Machine-learning estimates, not calculations

rhombohedral InSe(0001) on top of RbSmO₂(101̄1) by ML-predicted r2SCAN+rVV10 => work of separation 0.27 J/m²
OsAs₂(010) on top of B₆As(011̄2) by ML-predicted r2SCAN+rVV10 => work of separation 3.8 J/m²
interface between Sc(0001) and Mo₂C(110) by ML-predicted r2SCAN+rVV10 (remark: this method has passed no lab check, and failed one on pairs that react) => work of separation 4.02 J/m²
YbPd(111) on top of CoAl(110) by ML-predicted r2SCAN+rVV10 => work of separation 2.84 J/m²
SrMg₂Sb₂(0001) on top of InP(111)B by ML-predicted r2SCAN+rVV10 => work of separation 1.18 J/m²
HoMg(100) on top of Ta₃N₅(110) by ML-predicted r2SCAN+rVV10 (remark: this method failed a lab check: work of separation) => work of separation 3.09 J/m²
P21/m MoTe2(001) on P-62m CaAgP(10-10) by ML-predicted r2SCAN+rVV10 (remark: this method failed a lab check: work of separation) => work of separation 0.75 J/m²
CuSe₂(010) on top of Ta₅Ge₃(110) by ML-predicted r2SCAN+rVV10 => work of separation 3.03 J/m²
ZrAl₃(101) on top of tetragonal BaTiO₃(210) by ML-predicted r2SCAN+rVV10 (remark: this method failed a lab check: work of separation) => work of separation 1.87 J/m²
Fm-3m HfB12(110) on P63/mmc Cd(0001) by ML-predicted r2SCAN+rVV10 => work of separation 1.81 J/m²
Au(100) on top of BaWO₄(001) by ML-predicted r2SCAN+rVV10 (remark: this method failed a lab check: work of separation) => work of separation 0.52 J/m²
Hf₃Si₂(100) on top of Si₂CN₄(100) by ML-predicted r2SCAN+rVV10 (remark: this method failed a lab check: work of separation) => work of separation 2.64 J/m²
interface between Au(001) and YTaO₄(010) by ML-predicted r2SCAN+rVV10 (remark: this method failed a lab check: a work of adhesion's change between two substrates) => work of separation 0.61 J/m²
Zr₅Te₄(100) on top of ZrTe₃(101̄) by ML-predicted r2SCAN+rVV10 => work of separation 0.83 J/m²
Ag(111) on top of TiS₂(0001) by ML-predicted r2SCAN+rVV10 (remark: this method failed a lab check: work of separation) => work of separation 1.18 J/m²
interface between Nb(110) and YOF(0001) by ML-predicted r2SCAN+rVV10 (remark: this method failed a lab check: a work of adhesion's change between two substrates) => work of separation 0.65 J/m²
Fm-3m PtIn2(111) on P-6m2 WC(10-11) by ML-predicted r2SCAN+rVV10 => work of separation 2.69 J/m²
interface between Na(110) and TiAl-terminated Ti₃AlN(001) by ML-predicted r2SCAN+rVV10 (remark: this method has passed no lab check, and failed one on pairs that react) => work of separation 1.04 J/m²
Pm-3m YPt3(110) on P63/mmc PtSn(10-11) by ML-predicted r2SCAN+rVV10 => work of separation 3.27 J/m²
P4/nmm Bi2OS2(001) on P4/nmm SnO(001) by ML-predicted r2SCAN+rVV10 => work of separation 0.45 J/m²
interface between La(111) and α-cristobalite-structured SiO₂(111) by ML-predicted r2SCAN+rVV10 (remark: this method failed a lab check: a work of adhesion's change between two substrates) => work of separation 1.76 J/m²
TaSi₂(0001) on top of In(001) by ML-predicted r2SCAN+rVV10 => work of separation 1.83 J/m²
Fm-3m Ir(110) on P21/m Zn3Mo2O9(001) by ML-predicted r2SCAN+rVV10 (remark: this method failed a lab check: work of separation) => work of separation 1.63 J/m²
HfRu(100) on top of Gd₂Ti₂O₇(100) by ML-predicted r2SCAN+rVV10 (remark: this method failed a lab check: work of separation) => work of separation 2.38 J/m²
W₅Si₃(101) on top of CrB₄(001) by ML-predicted r2SCAN+rVV10 => work of separation 4.82 J/m²
TaAs₂(101̄) on top of V₃Ge(111) by ML-predicted r2SCAN+rVV10 => work of separation 3.18 J/m²
ThIr₅(0001) on top of GaS(0001) by ML-predicted r2SCAN+rVV10 (remark: this method failed a lab check: work of separation) => work of separation 1.44 J/m²
Sr₂TiO₄(110) on top of BaCO₃(001) by ML-predicted r2SCAN+rVV10 => work of separation 0.68 J/m²
K₂PtCl₄(111) on top of BaBr₂(101) by ML-predicted r2SCAN+rVV10 => work of separation 0.33 J/m²
Rh(111) on top of LaOBr(001) by ML-predicted r2SCAN+rVV10 (remark: this method failed a lab check: work of separation) => work of separation 0.52 J/m²
NiAl(110) on top of Nb₃Ge(100) by ML-predicted r2SCAN+rVV10 => work of separation 3.31 J/m²
YPd₃(111) on top of LaCu₂(0001) by ML-predicted r2SCAN+rVV10 => work of separation 2.83 J/m²